ML-r²SCAN+rVV10 gives Sn3Se6Br8Cl16O6 in C2/c an estimated bandgap energy of 2.37 eV.